Rough figures, taken from calculations and perturbed at random.

When interstitial Sb diffusion in ordered zinc-blende SiGe (charge state +1) (remark: In r2SCAN a form with the displaced host atom further from the guest, or the host further rearranged, lies up to 0.2 eV below the lowest compact form; In r2SCAN the search met a form with two or more host atoms on other elements' sites, 1.3 eV under the path's top) is treated with approximate r2SCAN, the three-dimensional migration energy is 1.05 eV.
Entry for Ga0.5Al0.5N/In0.3125Al0.5Ga0.1875N, (0001) orientation, at the in-plane lattice constant of GaN (remark: this method failed a lab check: barrier for holes): approximate HSE06 + SOC VBM of the first layer relative to the second layer = -0.4 eV.
For a system consisting of I4/mmm Bi2O2Se(101) on P42/mnm TiO2(110), the approximate r2SCAN+rVV10 with HSE06 band edges CBM of the film relative to the substrate is 0.30 eV.
Property: transfer energy from bulk Si to bulk Si0.5Ge0.5; system: an interfacial Be_Ge or Be_Si defect in the Si0.5Ge0.5/Si(001) heterostructure (1.69×10¹⁴ per cm²) (remark: the alloy is an ordered stand-in); approximate r2SCAN value: about -0.54 eV.
What does approximate r2SCAN+rVV10 give for the work of separation of a WSi2(001)/OsSi(100) junction (remark: this method failed a lab check: work of separation)? 4.4 J/m2.
The value we adopt for the approximate r2SCAN (VASP, relaxed) ΦBn shift of As for Si in the film (site 7, with 5 Ti and 3 Si as neighbours) at a contact of amorphous Ti0.50Si0.50 on Si, sample 11 is -0.03 eV.
